Estimated by a model fitted to DFT

{"formula": "hexagonal Ti3Se4(10-10) on L12 ThRh3(110)", "xc": "ML-predicted r²SCAN+rVV10", "work of interfacial separation [J/m2]": 2.56}
{"formula": "cubic ZrMo2(100) on cubic TiC(100)", "xc": "ML-predicted r²SCAN+rVV10", "work of interfacial separation [J/m2]": 3.27}
{"formula": "hexagonal Pm(0001) on orthorhombic Sc2S3(001)", "xc": "ML-predicted r²SCAN+rVV10", "remark": "this method failed a lab check: work of separation", "work of interfacial separation [J/m2]": 1.74}
{"formula": "P-421m BaS3(100) on F-43m InP(110)", "xc": "ML-predicted r²SCAN+rVV10", "work of interfacial separation [J/m2]": 0.64}
{"formula": "cubic V3Sn(100) on tetragonal Sr4As2O(001)", "xc": "ML-predicted r²SCAN+rVV10", "remark": "this method failed a lab check: work of separation", "work of interfacial separation [J/m2]": 1.92}
{"formula": "rhombohedral KLaTe2(10-14) on orthorhombic perovskite YScO3(001)", "xc": "ML-predicted r²SCAN+rVV10", "work of interfacial separation [J/m2]": 0.96}
{"formula": "TiN(001) on top of Al2O3(11−20) (corundum structure)", "xc": "ML-predicted r²SCAN+rVV10", "remark": "this method failed a lab check: a work of adhesion's change between two substrates", "work of separation (WoS) [J/m2]": 0.91}
{"formula": "rhombohedral CuGaO2(01-12) on cubic GaSb(100)", "xc": "ML-predicted r²SCAN+rVV10", "work of interfacial separation [J/m2]": 0.89}
{"formula": "CsCl-type HoRh(110) on cubic Ge(110)", "xc": "ML-predicted r²SCAN+rVV10", "remark": "this method failed a lab check: work of separation", "work of interfacial separation [J/m2]": 2.7}
{"formula": "Pm-3m LaPb3(100) on Pm-3m PrHg(110)", "xc": "ML-predicted r²SCAN+rVV10", "work of interfacial separation [J/m2]": 1.46}
{"formula": "cubic BAs(110) on cubic Ar(100)", "xc": "ML-predicted r²SCAN+rVV10", "work of interfacial separation [J/m2]": 0.14}
{"formula": "cubic CoAl(100) on cubic Ta3Al2C(110)", "xc": "ML-predicted r²SCAN+rVV10", "work of interfacial separation [J/m2]": 5.44}